# Estimates from a network trained on simulations for materials that may not exist (not simulated directly)

ML-r2SCAN predicts that 75.1SiO2–15.6Ta2O5–9.2TiO2 glass (mol%) (remark: a learned potential made the glass) has a form. energy of -2.94 eV per atom.
ML-r2SCAN+rVV10 gives the Ag3Sn(100)/LaCu2(10-11) interface (remark: this method failed a lab check) a work of separation (WoS) of 2.03 J/m².
ML-r2SCAN+rVV10 gives 67.1SnO2–17.3SiO2–8.1Nb2O5–7.5In2O3 glass (mol%) (remark: a learned potential made the glass) an elastic modulus of 107 GPa.
ML-r2SCAN predicts that rhombohedral P4O10 (phosphorus(V) oxide) (No. 146) has a high-frequency dielectric constant of 2.42.
ML-r2SCAN+rVV10 predicts that monoclinic C10H16Br4S (No. 15) has an effective mass of electrons of 3.6 mₑ.
ML-r2SCAN, quasi-harmonic to first order gives monoclinic CsNp2F8 (No. 12) a mean linear thermal expansion coefficient at 300 K from r2SCAN of 18.0 ppm/K.
ML-r2SCAN gives monoclinic Lu6Th2V5Os3B32 (No. 6) a modulus of rigidity of 206 GPa.
ML-r2SCAN+rVV10 predicts that monoclinic CsCu7 (No. 12) has a K_0 of 40.6 GPa.
ML-r2SCAN, quasi-harmonic to first order gives CoIn2 (Fddd) a mean linear thermal expansion coefficient at 300 K from r2SCAN of 17.8 ppm/K.
ML-r2SCAN+rVV10 predicts that the AuIn2(111)/1L ZrSe2 contact has an unrelaxed work of adhesion of 0.57 J/m².
ML-r2SCAN gives Ni5Rh7 (P-3m1) a modulus of rigidity of 117 GPa.
ML-r2SCAN gives triclinic Sr2Ca4TaAlO10 (No. 2) an effective mass of electrons of 1.30 mₑ.
ML-r2SCAN+rVV10 predicts that amorphous Ga47Hf33In20 oxide (remark: a learned potential made the glass) has a mass per unit volume of 7.07 g cm⁻³.
an ML model of the study of adsorption in HSE06 (starting from r2SCAN's structures) gives a (110) slab of tetragonal Ca2YB3Hf2O12 (No. 142) an E_ad of F using HSE06 of -0.30 eV.
ML-r2SCAN predicts that V(Al)^{×} in orthorhombic Al2Si (No. 62) (Al-rich) has an E_f of 0.37 eV.
ML-r2SCAN gives a (10-14) slab of rhombohedral CoNi (No. 166) an E_surf of 2.48 J/m².